Surrogate-model predictions

Task: estimate the estimated r²SCAN+rVV10 result for a Nb2Se (001)/Y3GaO6 (110) stack (remark: this method failed a lab check: work of separation).
Answer: interfacial work of separation 1.1 J/m²

Q: What does estimated r²SCAN+rVV10 give for Pm-3m ScPt(110) on Pnnm In4Te3(010) (remark: this method failed a lab check: work of separation)?
A: The interfacial work of separation is 0.8 J/m².

Task: estimate the estimated r²SCAN+rVV10 result for F-43m TiPtGe(110) on Fd-3m ZnRh2O4(110).
Answer: interfacial work of separation 4.2 J/m²

Q: What does estimated r²SCAN+rVV10 give for a Rb2PbCl6 (110)/Li2Se (110) stack?
A: The interfacial work of separation is 0.7 J/m².

Task: estimate the estimated r²SCAN+rVV10 result for a HgIn (01-12)/MoP2 (010) stack.
Answer: interfacial work of separation 1.4 J/m²

Task: estimate the estimated r²SCAN+rVV10 result for Pm-3m TiRu(111) on Pm-3m Ni3Si(111).
Answer: interfacial work of separation 4.3 J/m²

Task: estimate the estimated r²SCAN+rVV10 result for a BaAg5 (10-10)/PbO (100) stack (remark: this method failed a lab check: work of separation).
Answer: interfacial work of separation 0.6 J/m²

Task: estimate the estimated r²SCAN+rVV10 result for a PdSb2 (100)/Li2AgSb (100) stack (remark: this method failed a lab check: work of separation).
Answer: interfacial work of separation 1 J/m²

Task: estimate the estimated r²SCAN+rVV10 result for Bi (0001) on a CuAl2-type Ni2B (112) substrate (remark: this method has passed no lab check, and failed one on pairs that react).
Answer: interfacial work of separation 1.9 J/m²

Q: What does estimated r²SCAN+rVV10 give for I4/mcm Zr2Si(101) on P63mc ZnO(10-10) (remark: this method failed a lab check: work of separation)?
A: The interfacial work of separation is 2.5 J/m².

Q: What does estimated r²SCAN+rVV10 give for a Co2B (110)/Li (110) stack?
A: The interfacial work of separation is 2.6 J/m².

Task: estimate the estimated r²SCAN+rVV10 result for Fm-3m LaMg3(100) on Fm-3m NbC(100).
Answer: interfacial work of separation 1.8 J/m²

Task: estimate the estimated r²SCAN+rVV10 result for a ZrSi2 (010)/Cs2SnCl6 (100) stack (remark: this method failed a lab check: work of separation).
Answer: interfacial work of separation 0.4 J/m²

Task: estimate the estimated r²SCAN+rVV10 result for Fm-3m NiSi2(111) on Fm-3m Au(111).
Answer: interfacial work of separation 2.3 J/m²

Task: estimate the estimated r²SCAN+rVV10 result for a Fe2B (211)/MnPd (001) stack.
Answer: interfacial work of separation 4.2 J/m²

Q: What does estimated r²SCAN+rVV10 give for a Rh2P (111)/ScPt (110) stack?
A: The interfacial work of separation is 2.9 J/m².

Task: estimate the estimated r²SCAN+rVV10 result for a Pd5B2 (100)/B6As (10-11) stack (remark: this method failed a lab check: work of separation).
Answer: interfacial work of separation 3.1 J/m²

Q: What does estimated r²SCAN+rVV10 give for a FeAl3Si2 (001)/CuAu (001) stack?
A: The interfacial work of separation is 3.6 J/m².

Q: What does estimated r²SCAN+rVV10 give for a LaRh (010)/NiGe (101) stack?
A: The interfacial work of separation is 2.5 J/m².

Q: What does estimated r²SCAN+rVV10 give for a V2GaC (0001)/YPO4 (110) stack (remark: this method failed a lab check: work of separation)?
A: The interfacial work of separation is 1.7 J/m².

Q: What does estimated r²SCAN+rVV10 give for Fm-3m Ag(100) on P6322 Ni3N(11-21)?
A: The interfacial work of separation is 2.6 J/m².

Task: estimate the estimated r²SCAN+rVV10 result for a Hf (0001)/CoPt (001) stack.
Answer: interfacial work of separation 5.8 J/m²

Task: estimate the estimated r²SCAN+rVV10 result for Pm-3m NbIr3(110) on Pnma PtGe(001).
Answer: interfacial work of separation 4 J/m²

Q: What does estimated r²SCAN+rVV10 give for a Nb3Te (111)/W2B (101) stack?
A: The interfacial work of separation is 5 J/m².

Q: What does estimated r²SCAN+rVV10 give for a Ta2AlC (0001)/HfSiO4 (101) stack (remark: this method failed a lab check: work of separation)?
A: The interfacial work of separation is 1.8 J/m².

Task: estimate the estimated r²SCAN+rVV10 result for Zn (0001) on a lithiophosphate-type Li3PO4 (010) substrate (remark: this method failed a lab check: a work of adhesion's change between two substrates).
Answer: interfacial work of separation 0.5 J/m²

Q: What does estimated r²SCAN+rVV10 give for a NbRh3 (100)/hexagonal Co (0001) stack?
A: The interfacial work of separation is 4.8 J/m².

Q: What does estimated r²SCAN+rVV10 give for a Cd (10-10)/AlB2 (10-11) stack?
A: The interfacial work of separation is 1.3 J/m².

Task: estimate the estimated r²SCAN+rVV10 result for Au(001) on Ti5Si3(10−10) (Mn5Si3 structure) (remark: this method has passed no lab check, and failed one on pairs that react).
Answer: interfacial work of separation 3.2 J/m²

Q: What does estimated r²SCAN+rVV10 give for a SiO2 (001) (P41212)/monoclinic BiVO4 (010) stack?
A: The interfacial work of separation is 2.2 J/m².

Q: What does estimated r²SCAN+rVV10 give for Pm-3m AuZn(100) on P-6c2 BaTiSi3O9(0001) (remark: this method failed a lab check: work of separation)?
A: The interfacial work of separation is 1.3 J/m².

Q: What does estimated r²SCAN+rVV10 give for an YB6 (110)/Ti3InN (111) stack?
A: The interfacial work of separation is 3.6 J/m².